Values estimated by a neural network for real and hypothetical materials:

| crystal | space group | case | theory | remark | result |
|---|---|---|---|---|---|
| Mg₂Ge₃Se | Cmmm, No. 65 | (221) slab | ML-r²SCAN | - | vacuum work function 4.2 eV |
| TiAl2 on Ga2AsSb(001) | - | - | ML-r2SCAN with HSE06 band edges | this method failed a lab check | n-type Schottky barrier 0.0 eV |
| P6/mmm NbAu₂(101̄1) contact to Fm3̄m LaN(100) | - | - | ML-r2SCAN+rVV10 with HSE06 band edges | this method failed a lab check | n-type Schottky barrier -0.5 eV |
| Sc₃Si₆N₁₁ | P4bm, No. 100 | - | ML-r2SCAN+rVV10 | - | formation enthalpy -1.5 eV per atom |
| TiC on AlGaN2(000-1) | - | - | ML-r²SCAN | - | interfacial energy -0.8 J m⁻² |
| BaV₁₅In₆B₁₆Rh₂ | P3m1, No. 156 | - | ML-r²SCAN | - | formation enthalpy -0.6 eV per atom |
| TaCoSe₃ homobilayer | - | - | ML-r2SCAN+rVV10 | this method failed a lab check | separation work 0.32 J m⁻² |
| Ga | Im3̄m, No. 229 | tin dissolved at low concentration | ML-r²SCAN | - | solution enthalpy referenced to the pure solute element 0.7 eV |
| CaHf₂Zr₄O₅ (calcium hafnium zirconium oxide) | P2/m, No. 10 | - | ML-HSE06 | - | estimated bandgap 0.0 eV |
| ZnPd₂GeS₄ | P2/c, No. 13 | (001) slab | ML-r²SCAN | - | surface energy 0.4 J m⁻² |
| Pt-Pd-Au-In compound PtPdAuIn | F4̄3m, No. 216 | - | ML-r²SCAN | - | estimated bandgap 0.0 eV |
| Mg-Co-Pd-Pt compound Mg₆Co₆Pd₄Pt | P6/mmm, No. 191 | - | ML-r²SCAN | - | plasma energy 4.2 eV |
| Ni-Zn-Mg compound NiZnMg | P4/nmm, No. 129 | - | ML-r2SCAN+rVV10 | - | formation enthalpy -0.2 eV per atom |
| amorphous Co85B11C4 | - | - | ML-r²SCAN | a learned potential made the glass | mass density ρm 8.5 g/cm3 |
| CoSi₂(111)/monolayer α-In₂Se₃ (tetrahedral In down) contact | - | - | ML-r2SCAN+rVV10 with HSE06 band edges | this method failed a lab check | n-type Schottky barrier 0.8 eV |
| Pnma LaGaO3(100) on I-42m Zr3GeO8(001) | - | - | ML-r2SCAN+rVV10 | this method failed a lab check | interface separation energy 2.1 J m⁻² |
| In0.5625Ga0.4375As0.3125P0.6875/Cd0.6875Mg0.3125S0.625Se0.375 on InP(001) | - | - | ML-HSE06 + spin-orbit coupling | this method failed a lab check | conduction band lineup (second layer measured from the first layer) 0.0 eV |
| Cd₃Be/a-Al₂O₃ interface | - | - | ML-r²SCAN | a learned potential made the glass; this method failed a lab check | effective work function 3.8 eV |
| P3̄m1 Ti₂O(011̄1) contact to Fm3̄m SrO(100) | - | - | ML-r2SCAN+rVV10 with HSE06 band edges | this method failed a lab check | n-type Schottky barrier 0.5 eV |
| R3̄m CaCN₂(011̄2)/P3̄m1 SrMg₂As₂(101̄1) | - | - | ML-r2SCAN+rVV10 with HSE06 band edges | - | valence band lineup (film measured from the substrate) -2.1 eV |
| Zn₃WN₄ (zinc tungsten nitride) | Pmn2₁, No. 31 | manganese atom occupying a zinc lattice site | ML-r2SCAN with HSE06 band edges | further charges may be stable | charge-state transition level (0/1-) referenced to the VBM 3.6 eV |
| MgP₂O₆ | C2/c, No. 15 | hydrogen interstitial defect, defect formation energy minimized over growth conditions | ML-r2SCAN with HSE06 band edges | further charges may be stable | formation energy ΔEf with the Fermi level at the center of the bandgap 1.6 eV |
| AgGdS₂O₈ | I4̄, No. 82 | - | ML-HSE06 | - | estimated bandgap 5.5 eV |
| C2/m Ni₃Sn₄(100) contact to P4₂/mnm MgSb₂O₆(100) | - | - | ML-r2SCAN+rVV10 with HSE06 band edges | this method failed a lab check | n-type Schottky barrier 0.0 eV |